# Output of a DFT surrogate (not calculations)

Ga1 Pd4 Ru5 (space group P4/mmm, no. 123) by ML-DFT-r2SCAN -> free-carrier plasma frequency 5.50 eV
HfInGa2 (space group Cmcm) by ML-DFT-r2SCAN -> free-carrier plasma frequency 4.71 eV
Nb1 Ti1 Zn2 (space group P-4, no. 81) by ML-DFT-r2SCAN -> free-carrier plasma frequency 3.26 eV
Au4 Ca11 Sn9 (space group Cmmm, no. 65) by ML-DFT-r2SCAN -> free-carrier plasma frequency 3.54 eV
Ag3 Ga15 Hf4 Y12 (space group P-4m2, no. 115) by ML-DFT-r2SCAN -> free-carrier plasma frequency 2.09 eV
C4 Ta1 Ti1 W2 (space group R-3m, no. 166) by ML-DFT-r2SCAN -> free-carrier plasma frequency 5.77 eV
La1 Pt4 Si12 (space group Im-3, no. 204) by ML-DFT-r2SCAN -> free-carrier plasma frequency 3.78 eV
Ga1 Ir1 Pd1 Sc1 (space group F-43m, no. 216) by ML-DFT-r2SCAN -> free-carrier plasma frequency 5.55 eV
Cr1 Li2 Mn1 S4 (space group Amm2, no. 38) by ML-DFT-r2SCAN -> free-carrier plasma frequency 0.84 eV
Pt5Mn4In (space group P4/mmm) by ML-DFT-r2SCAN -> free-carrier plasma frequency 3.42 eV
LaMgAuGa (space group F-43m) by ML-DFT-r2SCAN -> free-carrier plasma frequency 5.59 eV
Ac1 S1 (space group Immm, no. 71) by ML-DFT-r2SCAN -> free-carrier plasma frequency 4.61 eV
Mo5 Nb7 (space group P4/mmm, no. 123) by ML-DFT-r2SCAN -> free-carrier plasma frequency 7.31 eV
Ti5N6 (space group Cmme) by ML-DFT-r2SCAN -> free-carrier plasma frequency 3.66 eV
Nb2 Ta1 Te5 (space group C222_1, no. 20) by ML-r2SCAN+rVV10 -> free-carrier plasma frequency 1.62 eV
Mg7Al7Zn14CrIr29Rh2 (space group R-3m) by ML-DFT-r2SCAN -> free-carrier plasma frequency 4.63 eV
Pd14 Pt1 V1 (space group P4/mmm, no. 123) by ML-DFT-r2SCAN -> free-carrier plasma frequency 4.50 eV
Cu1 In1 Zn3 (space group Pmc2_1, no. 26) by ML-DFT-r2SCAN -> free-carrier plasma frequency 6.98 eV
Mg2Ir2In (space group P21/c) by ML-DFT-r2SCAN -> free-carrier plasma frequency 3.15 eV
In2 Pd2 Sn1 (space group P-3m1, no. 164) by ML-DFT-r2SCAN -> free-carrier plasma frequency 5.49 eV
Ca2RhTa3Ge4 (space group P-4m2) by ML-DFT-r2SCAN -> free-carrier plasma frequency 2.74 eV
F36 Mg3 Ni1 Pt6 (space group Ibam, no. 72) by ML-r2SCAN+U+rVV10 -> free-carrier plasma frequency 0.36 eV
Ag1 Ba2 Pd2 (space group C2/m, no. 12) by ML-DFT-r2SCAN -> free-carrier plasma frequency 2.75 eV
Na1 Rh1 Ti1 (space group P4/nmm, no. 129) by ML-DFT-r2SCAN -> free-carrier plasma frequency 2.66 eV